compound  space group  theory  effective mass of electrons [m0]
Ce$_{2}$Ge$_{3}$O$_{9}$  P$\bar{1}$, #2  ML-r2SCAN+U  0.5
RbSbSeS  Cc, #9  ML-r2SCAN+rVV10  0.6
RuMo$_{2}$Cu$_{3}$Ga$_{3}$S$_{14}$  P2$_{1}$2$_{1}$2$_{1}$, #19  ML-DFT (r2SCAN)  4
MnNd$_{4}$OS$_{6}$  P6$_{3}$mc, #186  ML-DFT (r2SCAN)  2.6
BaAs$_{2}$F$_{8}$  C2/m, #12  ML-r2SCAN+rVV10  1.6
In$_{3}$Sc$_{6}$YTe$_{14}$  Cm, #8  ML-r2SCAN+rVV10, without spin-orbit coupling, over all directions  0.6
gallium(II) chloride  Pnna, #52  ML-DFT (r2SCAN)  1.1
Ga$_{3}$PSe$_{3}$  Pmn2$_{1}$, #31  ML-DFT (r2SCAN)  0.19
P22O18  P-1  ML-r2SCAN+rVV10  3
Zn$_{4}$Be$_{3}$MgS$_{8}$  P4$_{1}$2$_{1}$2, #92  ML-r2SCAN+rVV10  0.3
NbCuTeO$_{6}$  P4$_{2}$nm, #102  ML-r2SCAN+U  1.1
In$_{2}$PaYNa$_{2}$Te$_{7}$  P$\bar{1}$, #2  ML-r2SCAN+rVV10  7